Estimated by a model fitted to DFT

surrogate r2SCAN+rVV10 gives Na3OCl(100) [Pm-3m] with a SnF4(001) [I4/mmm] overlayer a work of separation per unit area of 0.66 J m⁻².
surrogate r2SCAN+rVV10 predicts that P-31c Ti6O(0001) on R-3m Bi3Se4(0001) has a work of separation per unit area of 3.22 J m⁻².
surrogate r2SCAN+rVV10 predicts that P63/mcm Y5Ge3(0001) on P-3m1 SrMg2Sb2(0001) (remark: this method failed a lab check: work of separation) has a work of separation per unit area of 2.05 J m⁻².
surrogate r2SCAN+rVV10 gives Ca(001) on a B-terminated aluminium diboride-type ScB2(11−21) substrate (remark: this method has passed no lab check, and failed one on pairs that react) an interface separation energy of 2.56 J m⁻².
surrogate r2SCAN+rVV10 gives Mg2Si(110) [Fm-3m] with a GaN(110) [F-43m] overlayer a work of separation per unit area of 2.25 J m⁻².
surrogate r2SCAN+rVV10 predicts that P4/mmm PdHg(111) on I4/mmm K2HgO2(001) (remark: this method failed a lab check: work of separation) has a work of separation per unit area of 0.55 J m⁻².
surrogate r2SCAN+rVV10 predicts that Pd(111) on YAlO3(100) (orthorhombic perovskite structure) (remark: this method failed a lab check: a work of adhesion's change between two substrates) has an interface separation energy of 1.42 J m⁻².
surrogate r2SCAN+rVV10 predicts that Ag2F(10-10) [P-3m1] with a FePt(001) [P4/mmm] overlayer has a work of separation per unit area of 2.27 J m⁻².
surrogate r2SCAN+rVV10 predicts that CuS2(100) [Pa-3] with a Zr5Si3(10-10) [P6_3/mcm] overlayer has a work of separation per unit area of 4.24 J m⁻².
surrogate r2SCAN+rVV10 gives Sm2O2Se(01-11) [P-3m1] with an YScO3(001) [Pnma] overlayer a work of separation per unit area of 1.35 J m⁻².
surrogate r2SCAN+rVV10 predicts that GdGaO3(100) [Pnma] with an AlSb(110) [F-43m] overlayer has a work of separation per unit area of 0.92 J m⁻².
surrogate r2SCAN+rVV10 gives BaAg5(10-10) [P6/mmm] with a Pd2B(010) [Pnnm] overlayer a work of separation per unit area of 2.1 J m⁻².
surrogate r2SCAN+rVV10 predicts that I4/mmm Ba3In2O6(001) on P63/mmc Li3P(0001) has a work of separation per unit area of 0.99 J m⁻².
surrogate r2SCAN+rVV10 predicts that Nb(110) on a ζ-Fe2N-type W2C(101) substrate (remark: this method has passed no lab check, and failed one on pairs that react) has an interface separation energy of 4.74 J m⁻².
surrogate r2SCAN+rVV10 gives SnS2(0001) [P-3m1] with an YB2(10-11) [P6/mmm] overlayer (remark: this method failed a lab check: work of separation) a work of separation per unit area of 2.23 J m⁻².
surrogate r2SCAN+rVV10 gives Ba(110) on an In2O3(01−12) (corundum type) substrate (remark: this method failed a lab check: a work of adhesion's change between two substrates) an interface separation energy of 2.56 J m⁻².
surrogate r2SCAN+rVV10 predicts that BaNbO3(100) [Pm-3m] with a CuAl(10-1) [C2/m] overlayer has a work of separation per unit area of 1.66 J m⁻².
surrogate r2SCAN+rVV10 predicts that TiGe2(111) [Fddd] with a LaMg(100) [Pm-3m] overlayer has a work of separation per unit area of 2.8 J m⁻².
surrogate r2SCAN+rVV10 gives SrCuAs(10-12) [P6_3/mmc] with a Ru(10-10) [P6_3/mmc] overlayer (remark: this method failed a lab check: work of separation) a work of separation per unit area of 2.77 J m⁻².
surrogate r2SCAN+rVV10 predicts that La2O3(01-11) [P-3m1] with a TeO2(100) [P4_12_12] overlayer has a work of separation per unit area of 0.77 J m⁻².
surrogate r2SCAN+rVV10 gives Nb2GaC(0001) [P6_3/mmc] with an Y3Ge5(010) [Fdd2] overlayer a work of separation per unit area of 3.24 J m⁻².
surrogate r2SCAN+rVV10 predicts that Sb(0001) on PbWO4(101) (scheelite structure) (remark: this method failed a lab check: a work of adhesion's change between two substrates) has an interface separation energy of 0.24 J m⁻².
surrogate r2SCAN+rVV10 gives ThRh3(110) [Pm-3m] with a Hf3Al3C5(0001) [P6_3/mmc] overlayer a work of separation per unit area of 4.51 J m⁻².
surrogate r2SCAN+rVV10 gives Pt2Si(112) [I4/mmm] with a Ti(0001) [P6_3/mmc] overlayer a work of separation per unit area of 4.57 J m⁻².